| Formula | Space group | Case | Method | Result |
|---|---|---|---|---|
| Rh (elemental rhodium) | - | dilute Ni dopant | ML-r2SCAN | heat of solution with respect to the pure elemental solute 0.16 eV |
| orthorhombic InScO$_3$ | Pnma | - | ML-r²SCAN+U and HSE06 | high-frequency dielectric constant ε$_∞$ 4.26 |
| rhombohedral RbZr$_2$(PO$_4$)$_3$ (rubidium zirconium phosphate) | R-3c | - | ML-r2SCAN | effective mass of a hole (m*$_h$) 3.09 m₀ |
| tetragonal CrNi$_9$Sn$_2$ | P4/mmm | - | ML-r2SCAN | bulk modulus B$_0$ 189 GPa |